ML estimates for real and hypothetical materials:

Formula & Symmetry & Method & Remark & Estimated absorption edge offset above E$_g$ [eV] \\
\hline
GdO$_4$Zr & P$\bar{1}$ & ML-r2SCAN shifted to the HSE06 gap & - & 0.188 \\
BaBO$_3$H & I-4c2, No. 120 & ML-r2SCAN shifted to the HSE06 gap & - & 0.647 \\
LiBe$_2$NbO$_4$ (lithium beryllium niobium oxide) & P6$_3$/mmc, No. 194 & ML-r2SCAN shifted to the HSE06 gap & - & 0.126 \\
N$_{14}$H$_{18}$O$_{10}$S$_2$ & P-1, No. 2 & ML-r2SCAN+rVV10 shifted to the HSE06 gap & - & 0.110 \\
Ca4Pb5Te3O18 & C2/c & ML-r2SCAN+U shifted to the HSE06 gap & - & 0.285 \\
Y$_2$TeO$_6$ & P321, No. 150 & ML-r2SCAN shifted to the HSE06 gap & - & 0.428 \\
AlAg2BP2O9 & I41/acd & ML-r2SCAN shifted to the HSE06 gap & - & 1.017 \\
CsFrAgP (cesium francium silver phosphide) & P2$_1$/m, No. 11 & ML-r2SCAN+rVV10 shifted to the HSE06 gap & - & 0.286 \\
La3HoMn2Rh2S12 & Pna21 & ML-r2SCAN shifted to the HSE06 gap & 4f levels left out & 0.084 \\
BiCaO$_2$Br & Fdd2, No. 43 & ML-r2SCAN shifted to the HSE06 gap + spin-orbit coupling & - & 0.219 \\
WNa$_2$Br$_4$F$_2$ & C2/m, No. 12 & ML-r2SCAN+U+rVV10 shifted to the HSE06 gap & - & 0.931 \\
SiHTeCl & R3m, No. 160 & ML-r2SCAN+rVV10 shifted to the HSE06 gap & - & 0.463 \\
Ba$_4$Sb$_2$S & I-42d, No. 122 & ML-r2SCAN+rVV10 shifted to the HSE06 gap & - & 0.086 \\
OsTiScZrO$_8$ & P-1, No. 2 & ML-r2SCAN shifted to the HSE06 gap & - & 0.151 \\
Sb2GeF8 & C2/m & ML-r2SCAN+rVV10 shifted to the HSE06 gap & - & 0.175 \\
IrBiAg$_2$GaF$_{12}$ & C2/c, No. 15 & ML-r2SCAN shifted to the HSE06 gap & - & 0.029 \\
C3H7ClOSn & P21/c & ML-r2SCAN shifted to the HSE06 gap & - & 0.102 \\
MgHf4N6 & Cm & ML-r2SCAN shifted to the HSE06 gap & - & 0.686 \\
Mg$_6$Si$_2$Sn$_3$GeAs$_{12}$ & P-1, No. 2 & ML-r2SCAN shifted to the HSE06 gap + spin-orbit coupling & - & 0.137 \\
ZnAuGaS$_3$ (zinc gold gallium sulfide) & P1, No. 1 & ML-r2SCAN shifted to the HSE06 gap & - & 0.201 \\
C$_{16}$H$_{12}$N$_4$S$_2$ & P-1, No. 2 & ML-r2SCAN+rVV10 shifted to the HSE06 gap & - & 0.077 \\
Cs$_2$Sn$_2$Bi$_2$Te$_7$ (cesium tin bismuth telluride) & C2/m, No. 12 & ML-r2SCAN shifted to the HSE06 gap + spin-orbit coupling & - & 0.211 \\
Sr5V4O15 & P-3m1 & ML-r2SCAN shifted to the HSE06 gap & - & 0.157 \\
La$_3$PO$_3$ & P2$_1$/c, No. 14 & ML-r2SCAN+rVV10 shifted to the HSE06 gap & - & 0.083 \\